Machine-learning estimates, not calculations

orthorhombic TiGe2(010) on orthorhombic Si2N2O(010) was studied in ML-predicted r2SCAN+rVV10 (remark: this method failed a lab check: work of separation), where its work per unit area to separate the interface into two free surfaces equals 1.93 J/m^2.
Within ML-predicted r2SCAN+rVV10, cubic LuPd(110) on orthorhombic LaScO3(001) (remark: this method failed a lab check: work of separation) is found to have a work per unit area to separate the interface into two free surfaces of 2.32 J/m^2.
Within ML-predicted r2SCAN+rVV10, P63/mmc Er(10-11) on Cmcm LaRh(001) is found to have a work per unit area to separate the interface into two free surfaces of 2.24 J/m^2.
Within ML-predicted r2SCAN+rVV10, hexagonal Tc(0001) on hexagonal Al5C3N(0001) (remark: this method failed a lab check: work of separation) is found to have a work per unit area to separate the interface into two free surfaces of 2.15 J/m^2.
Within ML-predicted r2SCAN+rVV10, monoclinic Ni3Sn4(001) on tetragonal Ta2Si(101) is found to have a work per unit area to separate the interface into two free surfaces of 2.82 J/m^2.
Within ML-predicted r2SCAN+rVV10, Cmc21 MoP2(111) on I4/mmm In(110) is found to have a work per unit area to separate the interface into two free surfaces of 1.5 J/m^2.
Within ML-predicted r2SCAN+rVV10, cubic Ag(111) on cubic BaNbO3(110) is found to have a work per unit area to separate the interface into two free surfaces of 0.96 J/m^2.
Fm-3m LaBi(100) on Fd-3m Ge(110) was studied in ML-predicted r2SCAN+rVV10 (remark: this method failed a lab check: work of separation), where its work per unit area to separate the interface into two free surfaces equals 1.2 J/m^2.
Fd-3m YIr2(100) on F-43m GaP(110) was studied in ML-predicted r2SCAN+rVV10 (remark: this method failed a lab check: work of separation), where its work per unit area to separate the interface into two free surfaces equals 2.41 J/m^2.
Pm-3m TmIn3(111) on Fm-3m Pb(111) was studied in ML-predicted r2SCAN+rVV10, where its work per unit area to separate the interface into two free surfaces equals 1.18 J/m^2.
Within ML-predicted r2SCAN+rVV10, tetragonal MoO2(100) on tetragonal AgYTe2(101) (remark: this method failed a lab check: work of separation) is found to have a work per unit area to separate the interface into two free surfaces of 1.12 J/m^2.
Within ML-predicted r2SCAN+rVV10, Pbcn V2C(110) on C2/m CoGe(100) is found to have a work per unit area to separate the interface into two free surfaces of 5.28 J/m^2.
cubic TmAu(110) on cubic PtAl(110) was studied in ML-predicted r2SCAN+rVV10, where its work per unit area to separate the interface into two free surfaces equals 3.2 J/m^2.
Rh(001) on KTaO3(110) (cubic perovskite structure) was studied in ML-predicted r2SCAN+rVV10 (remark: this method failed a lab check: a work of adhesion's change between two substrates), where its reversible work per unit area to separate the interface into two free surfaces equals 1.32 J/m^2.
Ibam Ti6Ge5(110) on Pm-3m LaPb3(100) was studied in ML-predicted r2SCAN+rVV10, where its work per unit area to separate the interface into two free surfaces equals 1.82 J/m^2.
orthorhombic PdSi(011) on cubic YSe(100) was studied in ML-predicted r2SCAN+rVV10, where its work per unit area to separate the interface into two free surfaces equals 1.8 J/m^2.
Within ML-predicted r2SCAN+rVV10, cubic GaAs(111)A on trigonal SnSe2(0001) is found to have a work per unit area to separate the interface into two free surfaces of 0.47 J/m^2.
cubic ZrW2(110) on monoclinic TaSb2(20-1) was studied in ML-predicted r2SCAN+rVV10, where its work per unit area to separate the interface into two free surfaces equals 3.26 J/m^2.
tetragonal SrNb4O6(001) on trigonal BaZnO2(10-12) was studied in ML-predicted r2SCAN+rVV10 (remark: this method failed a lab check: work of separation), where its work per unit area to separate the interface into two free surfaces equals 1.5 J/m^2.
orthorhombic CsPbBr3(010) on orthorhombic KNbO3(100) was studied in ML-predicted r2SCAN+rVV10, where its work per unit area to separate the interface into two free surfaces equals 0.56 J/m^2.
hexagonal AuSn(0001) on hexagonal CdSe(0001)A was studied in ML-predicted r2SCAN+rVV10 (remark: this method failed a lab check: work of separation), where its work per unit area to separate the interface into two free surfaces equals 1.1 J/m^2.
Pm-3m TiRe(100) on P63/mmc Ta2AlC(0001) was studied in ML-predicted r2SCAN+rVV10, where its work per unit area to separate the interface into two free surfaces equals 5.98 J/m^2.
the interface between Hf(0001) and M′-fergusonite-structured YTaO4(−111) was studied in ML-predicted r2SCAN+rVV10 (remark: this method failed a lab check: a work of adhesion's change between two substrates), where its reversible work per unit area to separate the interface into two free surfaces equals 2.07 J/m^2.
Within ML-predicted r2SCAN+rVV10, I41md NbP(101) on P-6m2 ZrTe(11-20) is found to have a work per unit area to separate the interface into two free surfaces of 2.27 J/m^2.
cubic Nb3Sn(100) on cubic K2Se(110) was studied in ML-predicted r2SCAN+rVV10 (remark: this method failed a lab check: work of separation), where its work per unit area to separate the interface into two free surfaces equals 1.2 J/m^2.
Within ML-predicted r2SCAN+rVV10, tetragonal Ta3B2(110) on TiSi2(010) [Fddd] is found to have a work per unit area to separate the interface into two free surfaces of 4.05 J/m^2.
trigonal Ag2F(10-10) on cubic NbO(100) was studied in ML-predicted r2SCAN+rVV10, where its work per unit area to separate the interface into two free surfaces equals 3.06 J/m^2.
P42/n Zr3Si(100) on I4/mmm ZrH2(101) was studied in ML-predicted r2SCAN+rVV10, where its work per unit area to separate the interface into two free surfaces equals 2.61 J/m^2.
Within ML-predicted r2SCAN+rVV10, hexagonal Cd(0001) on tetragonal Ta2Ni(211) is found to have a work per unit area to separate the interface into two free surfaces of 2.57 J/m^2.
Within ML-predicted r2SCAN+rVV10, tetragonal RuO2(110) on hexagonal MoC(10-10) is found to have a work per unit area to separate the interface into two free surfaces of 2.44 J/m^2.
Within ML-predicted r2SCAN+rVV10, hexagonal GaN(11-20) on cubic CaO(100) is found to have a work per unit area to separate the interface into two free surfaces of 0.8 J/m^2.
Within ML-predicted r2SCAN+rVV10, tetragonal Mo3B2(100) on cubic CsBr(100) (remark: this method failed a lab check: work of separation) is found to have a work per unit area to separate the interface into two free surfaces of 0.93 J/m^2.